Estimates for ideal, clean interfaces

Within ML-r²SCAN+rVV10, the W5Si3 (101) (I4/mcm)/CuGaTe2 (110) (I-42d) interface (remark: this method failed a lab check: work of separation) is found to have an ideal work of separation of 1.89 J/m².
the TbZn (100) (Pm-3m)/TiAl3 (112) (I4/mmm) interface was studied in ML-r²SCAN+rVV10, where its ideal work of separation equals 2.68 J/m².